Surrogate-model predictions

* YScO3(001) grown on AlInP2(100) [zincblende (110)]: estimated r²SCAN+rVV10 ideal work of separation 2.11 J/m^2
* Cr(110)/TiSi(110) interface: estimated r²SCAN+rVV10 (remark: this method has passed no lab check, and failed one on pairs that react) ideal work of separation 3.57 J/m^2
* Fd-3m LaPt2(111) on R-3c RhF3(01-12): estimated r²SCAN+rVV10 (remark: this method failed a lab check: work of separation) ideal work of separation 4.44 J/m^2
* ZrRu(100) grown on CoPt(101): estimated r²SCAN+rVV10 ideal work of separation 4.83 J/m^2
* Sb(01-15) grown on Fe(110): estimated r²SCAN+rVV10 ideal work of separation 2.3 J/m^2
* Rh(001)/MoO3(100) interface: estimated r²SCAN+rVV10 (remark: this method failed a lab check: a work of adhesion's change between two substrates) ideal work of separation 1.32 J/m^2
* Cmcm Nb2B3(010) on P63/mmc Hf(0001): estimated r²SCAN+rVV10 ideal work of separation 4.28 J/m^2
* LiTl(100) grown on Ca2Si(001): estimated r²SCAN+rVV10 (remark: this method failed a lab check: work of separation) ideal work of separation 1.11 J/m^2
* hexagonal Co(0001) grown on Zr2Se(010): estimated r²SCAN+rVV10 ideal work of separation 3.61 J/m^2
* TiAl(101)/Si2N2O(010) interface: estimated r²SCAN+rVV10 (remark: this method failed its lab check) ideal work of separation 2.57 J/m^2
* CoSi(100) grown on Ca4Bi2O(001): estimated r²SCAN+rVV10 (remark: this method failed a lab check: work of separation) ideal work of separation 1.27 J/m^2
* Ag(001)/TiAl-terminated Ti3AlC(111) interface: estimated r²SCAN+rVV10 (remark: this method has passed no lab check, and failed one on pairs that react) ideal work of separation 2.83 J/m^2
* RbDyO2(10-14) grown on Ba2NF(01-12): estimated r²SCAN+rVV10 ideal work of separation 0.55 J/m^2
* TiSi(001) grown on YMg(110): estimated r²SCAN+rVV10 ideal work of separation 2.31 J/m^2
* I4/mmm NbPd3(112) on Pm-3m CuAu3(100): estimated r²SCAN+rVV10 ideal work of separation 3.38 J/m^2
* AlB2(10-11) grown on Pd3S(111): estimated r²SCAN+rVV10 ideal work of separation 3.03 J/m^2
* MgBe2N2(0001) grown on SrMnO3(111): estimated r²SCAN+rVV10 ideal work of separation 1.25 J/m^2
* Mo(100) grown on Ba2MgWO6(110): estimated r²SCAN+rVV10 (remark: this method failed a lab check: work of separation) ideal work of separation 1.79 J/m^2
* Nb5Te4(100) grown on Mo(100): estimated r²SCAN+rVV10 ideal work of separation 2.11 J/m^2
* CaGeN2(001) grown on Y3TaO7(010): estimated r²SCAN+rVV10 ideal work of separation 1.98 J/m^2
* Pt(100) grown on BiI3(01-12): estimated r²SCAN+rVV10 (remark: this method failed a lab check: work of separation) ideal work of separation 1.7 J/m^2
* P6/mmm HfB2(0001) on Fd-3m LaPt2(110): estimated r²SCAN+rVV10 ideal work of separation 4.48 J/m^2
* NiAl(110) on Y2Si2O7(110) (thortveitite structure): estimated r²SCAN+rVV10 (remark: this method failed a lab check: a work of adhesion's change between two substrates) ideal work of separation 0.98 J/m^2
* PdHg(110) grown on Sc2Te3(001): estimated r²SCAN+rVV10 (remark: this method failed a lab check: work of separation) ideal work of separation 1.06 J/m^2
* AlB2(0001) grown on TiSi2(010) (Cmcm): estimated r²SCAN+rVV10 ideal work of separation 3.53 J/m^2
* Fe(100) grown on Bi2O2S(011): estimated r²SCAN+rVV10 (remark: this method failed a lab check: work of separation) ideal work of separation 1.83 J/m^2
* ZrH2(112) grown on NiSi(011): estimated r²SCAN+rVV10 ideal work of separation 3.18 J/m^2
* Pnma ZrPtGe(100) on P42/nmc ZrO2(100): estimated r²SCAN+rVV10 (remark: this method failed a lab check: work of separation) ideal work of separation 2.71 J/m^2
* Cmcm VB(111) on P21/c LaVO4(010): estimated r²SCAN+rVV10 (remark: this method failed a lab check: work of separation) ideal work of separation 1.16 J/m^2
* Mo2N(001) grown on TmAu(111): estimated r²SCAN+rVV10 ideal work of separation 2.89 J/m^2
* MgB2(10-11) grown on Ba3In2O6(001): estimated r²SCAN+rVV10 (remark: this method failed a lab check: work of separation) ideal work of separation 1.21 J/m^2
* Ta(100) grown on PrH2(110): estimated r²SCAN+rVV10 ideal work of separation 2.31 J/m^2